triclinic Ba2Ge13N10O11 [#2], N interstitial (N_i)
functional: ML-HSE06
remark: further charges may be stable
transition level above valence band (+1/0): 1.36 eV

rhombohedral CdGa4As4Se [#160], In dopant on a Cd site (In_Cd)
functional: ML-r2SCAN with HSE06 band edges
remark: further charges may be stable
transition level above valence band (+1/0): 1.12 eV